# Machine-learning estimates for real and hypothetical materials (not simulated directly)

ML-r2SCAN+SOC predicts that Ra3Sr2CaO6 (C2/m) has a SOC-induced conduction-band spin splitting of 0.0 meV.